Surrogate-model predictions

ML-HSE06 run on α-quartz SiO2, Be replacing a Si atom next to an extra, interstitial F atom finished: binding energy of the complex formed via Be_Si(-2) + F_i(-1) → Be_Si–F_i(-3) = -1.7 eV
surrogate HSE06 run on wurtzite GaN, complex of one C atom in place of a host N atom and Ca at a site normally held by Ga at nearest-neighbour separation (remark: shallow levels aren't counted) finished: transition level above valence band (-1/-2) = 2.37 eV
ML-HSE06 run on rock-salt MgO, complex of In on the Mg site and Re on the Mg site (remark: shallow levels aren't counted) finished: transition level below conduction band (+3/+2) = 3.48 eV
ML-HSE06 run on β-Ga2O3, complex of lithium at a gallium site and a vacant gallium site finished: energy lowering upon pairing, Li_Ga(-2) + v_Ga(-3) → Li_Ga–v_Ga(-5) = -1.68 eV
ML-predicted HSE06 run on 2H-WS2 (P63/mmc), Ta on the W sublattice and Hf at a site normally held by W side by side (remark: shallow levels aren't counted) finished: -1/-2 level relative to the VBM = 0.68 eV
ML-estimated HSE06 run on h-BN, F on the N site beside C replacing a N atom finished: binding energy at E_F = the valence band's top = 0.38 eV
estimated HSE06 run on Al2O3 (C2/m), Hf migration by the interstitial mechanism, θ-phase, charge +1 finished: diffusion barrier = 1.7 eV
ML-predicted HSE06 run on tetragonal SrTiO3, 1NN complex of the Mg-on-Ti substitution with Cu on the Sr sublattice (remark: shallow levels aren't counted) finished: thermodynamic +1/0 level above the valence band = 0.55 eV
estimated HSE06 run on C (Fd-3m), Ti replacing a C atom next to a Co atom at an interstitial site finished: binding energy (positive if they attract) (between neutral defects) = 1.51 eV
ML-estimated HSE06 run on polar orthorhombic HfO2, Nb_Hf-V_Hf pair finished: complex binding energy with E_F at mid-gap = 1.15 eV
ML-HSE06 run on monoclinic ZrO2, Nb on Zr's site next to Ti on Zr's site (remark: shallow levels aren't counted) finished: 0/-1 level, VBM-referenced = 4 eV
ML-HSE06 run on zircon, ZrSiO4, nearest-neighbor pair of P at a Si site and Ag substituting for Zr finished: pair binding energy at total charge -1 = 0.93 eV
ML-estimated HSE06 run on HfZrO4 (Pc), N substituting for O and the Lu-on-Hf substitution side by side, an ordered alloy (remark: shallow levels aren't counted) finished: +4/+3 thermodynamic level (from VBM) = 1.23 eV
ML-predicted HSE06 run on 3C-SiC, extra F atom between lattice sites paired with an extra F atom between lattice sites at nearest-neighbour distance finished: neutral-state association energy = 3.39 eV
surrogate HSE06 run on AlN (aluminum nitride), defect pair of Zn incorporated on the Al sublattice and a vanadium interstitial defect finished: binding energy of the complex (Fermi energy at the conduction band edge, energy cost of separating the pair) = 0.24 eV
ML-HSE06 run on cubic Y2O3, Mn substituting for Y and one O atom in an interstitial position side by side finished: defect-pair binding energy for Mn_Y(+1) + O_i(-2) → Mn_Y–O_i(-1) = 1.19 eV
estimated HSE06 run on Ge (Fd-3m), migration of interstitial Mo, diamond-cubic, charge +3 finished: energy barrier for diffusion (excluding formation) = 1.4 eV
ML-estimated HSE06 run on beta-Si3N4, Be_Si-Si_N complex finished: binding energy of the pair in charge state 0 = 3.03 eV
ML-estimated HSE06 run on cubic BAs (F-43m), Ga_B-Si_As pair finished: charge-neutral pair binding energy = 0.05 eV
ML-HSE06 run on silicon, single Si interstitial with an extra F atom between lattice sites as its nearest neighbour (remark: shallow levels aren't counted) finished: ε(+1/-1) above the valence band maximum = 0.96 eV
ML-HSE06 run on zinc-blende CdTe (F-43m), extra O atom between lattice sites directly beside Na occupying one Cd site (remark: shallow levels aren't counted) finished: depth of the 0/-1 level below the CBM = 1.11 eV
ML-estimated r2SCAN run on CaF2 (Fm-3m), diffusing N interstitials [-3], fluorite-type finished: migration enthalpy = 1.42 eV
estimated DFT (r2SCAN) run on rutile SnO₂, interstitial vanadium diffusion, 5+ charge state finished: migration barrier = 0.71 eV
surrogate r2SCAN run on ZnTe, Br on interstitial sites in the +1 charge state, zinc-blende finished: energy barrier for diffusion (excluding formation) = 0.68 eV